# Estimates from a network trained on simulations for real and hypothetical materials (not simulated directly)

- LaYTe in I-4, No. 82: ML-PBEsol with spin–orbit coupling resistivity ρ at 300 K 140 μΩ cm